Throughout this document, values are a machine-learned model's estimates of what the named functional would produce, not calculations or measurements. Some random noise has been added.

In this work, the interface segregation energy (lowest-energy interface site minus semiconductor bulk site) for Se on the Si sublattice at the junction of YAs (rock salt) and Si(001) (remark: an idealized interface) at the ML-r2SCAN level is about -2.76 eV.
Within the ML-r2SCAN approximation, the dopant segregation energy for Te on a host lattice site where Pt2Ge (Fe2P type) meets Ge(111) (remark: an idealized interface) takes the value -1.9 eV.
The value we adopt for the ML-r2SCAN dopant segregation energy (best interface site relative to the semiconductor interior, negative if the interface is preferred) of V (bcc) on Ge(001) with Bi at a site normally held by Ge at the interface (remark: an idealized interface) is about -1.0 eV.
Checked the ML-r2SCAN segregation energy (minimum dopant energy over interface sites minus its energy within the semiconductor) for the Hf interstitial sitting between the Au film and the Si(111) surface (remark: an idealized interface) and got -3.30 eV.
Note on the Ni2Si/Ge(111) interface with Te on the Ge sublattice (remark: an idealized interface): segregation energy with ML-r2SCAN is about -1.8 eV.
With exchange and correlation described by ML-r2SCAN, the dopant segregation energy (positive if the dopant prefers the semiconductor interior to every interface site) for As on a host lattice site at the interface of Ge(001) with an overlayer of RhSi (remark: an idealized interface) is about -1.22 eV.
In the case of an interface between amorphous Sc0.9Hf0.1O1.55 and Si(001) containing Mg occupying one Si site (remark: an idealized interface; a learned potential made the glass), the dopant segregation energy (positive if the dopant prefers the semiconductor interior to every interface site) from ML-r2SCAN is -1.95 eV.
The entry for the TaN/Si(111) interface with a substitutional In atom (remark: an idealized interface) records the ML-r2SCAN interfacial segregation energy (energy at the preferred interface site, taking the semiconductor interior as zero) as about -1.2 eV.
The ML-r2SCAN data give the dopant segregation energy for one Au atom in an interstitial position at the interface of Mo on Ge(110) (remark: an idealized interface) as -2.8 eV.
Method: ML-r2SCAN; property: segregation energy (negative when the best interface site is more stable than a site inside the semiconductor); structure: substitutional Se on the Ge site at the Ge(001) face beneath a layer of Al (fcc) (remark: an idealized interface); value: -2.3 eV.
Going by ML-r2SCAN, the segregation energy (energy change on moving the dopant from inside the semiconductor to its most stable interface site) for the Sb_Si substitutional defect at the ScSi/SiGe(110) interface (remark: an idealized interface) should be -1.7 eV.
Note on the Ti2Pd/SiGe(001) heterointerface hosting a single Cl interstitial (remark: an idealized interface): segregation energy (negative when the best interface site is more stable than a site inside the semiconductor) with ML-r2SCAN is about -2.7 eV.
Modelling a single S atom replacing Ge located at the Ge(001)/Zr3Au boundary (remark: an idealized interface) with ML-r2SCAN, one finds that the interface segregation energy is -3.9 eV.
The ML-r2SCAN data give the interface segregation energy for one S atom in place of a host Si atom at the plane of contact between RhSi and Si(110) (remark: an idealized interface) as -2.05 eV.
